Rough figures, taken from calculations and perturbed at random

approximate HSE06 predicts that Ga on Si's site next to Ga on Si's site in c-Si has a binding energy evaluated at the valence band's top of 0.82 eV.
approximate r2SCAN predicts that mobile interstitial K in charge state +1 in θ-Al2O3 has a migration barrier (along [0 1 0]) of 0.43 eV.
approximate r²SCAN gives vanadium migration by the interstitial mechanism in ZnO in P63mc (wurtzite, charge +2, unpaired electrons: 3) (remark: In r2SCAN a form with the displaced host atom further from the guest, or the host further rearranged, lies up to 0.2 eV below the lowest compact form; At the lowest form or the saddle a carrier is only weakly bound, and spreads over much of the supercell) a ΔEm for migration in the (0 0 1) plane of 0.88 eV.
approximate HSE06 predicts that substitutional F on the O sublattice next to N on the O site in hexagonal La2O3 (remark: the host may rearrange around F_O–N_O(+5); F_O–N_O(+5) may not be converged; N_O(+4) may not be converged) has a fixed-charge binding energy for F_O(+1) + N_O(+4) → F_O–N_O(+5) of -0.5 eV.
approximate HSE06 predicts that a nearest-neighbor pair of an extra, interstitial H atom and a F_i interstitial in monoclinic ZrO2 (remark: F_i–H_i can rearrange into a lower defect; the host may rearrange around F_i(0); F_i can rearrange into a lower defect) has a binding energy in the neutral charge state of 3.91 eV.
approximate HSE06 predicts that the nearest-neighbour pair of the F-on-O substitution and the Al-on-Hf substitution in HfO2 in Pca21 has an association energy for Al_Hf(0) + F_O(+1) → Al_Hf–F_O(+1) of 0.92 eV.
approximate r2SCAN predicts that the La interstitial with charge +3 in BN in F-43m (zinc-blende) (remark: In r2SCAN a form with the displaced host atom further from the guest, or the host further rearranged, lies up to 1.0 eV below the lowest compact form) has a diffusion barrier (in all three dimensions) of 4.45 eV.
approximate HSE06 predicts that As substituting for N next to B substituting for Ga in wurtzite GaN (remark: As_N–B_Ga(+4) may not be converged) has a fixed-charge binding energy for As_N(+1) + B_Ga(+1) + 2 h⁺ → As_N–B_Ga(+4) of 2.25 eV.